Surrogate-model predictions

With ML-predicted r2SCAN+rVV10, we obtain for Pm-3m CoGa(110) on Cmcm YSi(010) a work of separation W_sep of 2.4 J/m2. Calculations on a CuAl(001) [C2/m]/ThGe(100) [Fm-3m] junction with ML-predicted r2SCAN+rVV10 yield a work of separation W_sep of 2.1 J/m2. Calculations on a SnSe2(0001) [P-3m1]/MgSe2(110) [Pa-3] junction with ML-predicted r2SCAN+rVV10 yield a work of separation W_sep of 0.2 J/m2. With ML-predicted r2SCAN+rVV10, we obtain for Im-3m W(110) on P-3m1 HfS2(0001) (remark: this method failed a lab check: work of separation) a work of separation W_sep of 1.4 J/m2. With ML-predicted r2SCAN+rVV10, we obtain for Pm-3m FeRh(110) on Fm-3m CsF(100) (remark: this method failed a lab check: work of separation) a work of separation W_sep of 0.8 J/m2. With ML-predicted r2SCAN+rVV10, we obtain for Ba(110) on LiYF4(101) (scheelite structure) (remark: this method failed a lab check: a work of adhesion's change between two substrates) a work of separation W_sep of 0.5 J/m2. Calculations on P42/mnm TaO2(100) on Pnnm CaCl2(110) with ML-predicted r2SCAN+rVV10 (remark: this method failed a lab check: work of separation) yield a work of separation W_sep of 0.8 J/m2. Calculations on a Pb2ZrTiO6(110) [I4mm] [perovskite (100)]/Sr2Ta2O7(010) [Cmcm] junction with ML-predicted r2SCAN+rVV10 yield a work of separation W_sep of 1.3 J/m2. Calculations on Pbam Ru5Si3(010) on C2/m Ni3Sn4(100) with ML-predicted r2SCAN+rVV10 yield a work of separation W_sep of 3.7 J/m2. Calculations on the Rh(001)/Ta-ended Ta2AlC(0001) interface with ML-predicted r2SCAN+rVV10 (remark: this method has passed no lab check, and failed one on pairs that react) yield a work of separation W_sep of 6.7 J/m2. With ML-predicted r2SCAN+rVV10, we obtain for a Pt3Ge2(100) [Pnma]/TiRe(111) [Pm-3m] junction a work of separation W_sep of 4.7 J/m2. Calculations on a GdGaO3(100) [Pnma]/Ca2Sn(001) [Pnma] junction with ML-predicted r2SCAN+rVV10 yield a work of separation W_sep of 1.4 J/m2. Calculations on a GaSb(110) [F-43m]/LaAlO3(110) [Pm-3m] junction with ML-predicted r2SCAN+rVV10 yield a work of separation W_sep of 0.6 J/m2. Calculations on an AlP(110) [F-43m]/NaMgF3(001) [Pnma] junction with ML-predicted r2SCAN+rVV10 yield a work of separation W_sep of 1.3 J/m2. With ML-predicted r2SCAN+rVV10, we obtain for a Pd3Sn(111) [Pm-3m]/Al(100) [Fm-3m] junction a work of separation W_sep of 3.1 J/m2. Calculations on the Ca(111)/PtSi(011) interface with ML-predicted r2SCAN+rVV10 (remark: this method has passed no lab check, and failed one on pairs that react) yield a work of separation W_sep of 2.6 J/m2. Calculations on F-43m NbFeSb(110) on P63mc GaN(11-20) with ML-predicted r2SCAN+rVV10 yield a work of separation W_sep of 1.9 J/m2. With ML-predicted r2SCAN+rVV10, we obtain for a Ta4AlC3(0001) [P63/mmc]/InAs(111)A [F-43m] junction (remark: this method failed a lab check: work of separation) a work of separation W_sep of 3 J/m2. With ML-predicted r2SCAN+rVV10, we obtain for Im-3m Na(110) on P4/nmm LaOCl(001) (remark: this method failed a lab check: work of separation) a work of separation W_sep of 0.2 J/m2. Calculations on Ibam SiS2(110) on I41/a BaWO4(112) with ML-predicted r2SCAN+rVV10 yield a work of separation W_sep of 0.2 J/m2. With ML-predicted r2SCAN+rVV10, we obtain for a Ru(0001) [P63/mmc]/Mo2GaC(0001) [P63/mmc] junction a work of separation W_sep of 5.7 J/m2. Calculations on a FeNi(100) [P4/mmm]/NaH(100) [Fm-3m] junction with ML-predicted r2SCAN+rVV10 (remark: this method failed a lab check: work of separation) yield a work of separation W_sep of 1.2 J/m2. Calculations on a RuO2(110) [P42/mnm]/Nb2B3(010) [Cmcm] junction with ML-predicted r2SCAN+rVV10 yield a work of separation W_sep of 4.8 J/m2. With ML-predicted r2SCAN+rVV10, we obtain for a CuAu(101) [P4/mmm]/Pt3Ge(101) [I4/mcm] junction a work of separation W_sep of 2.8 J/m2.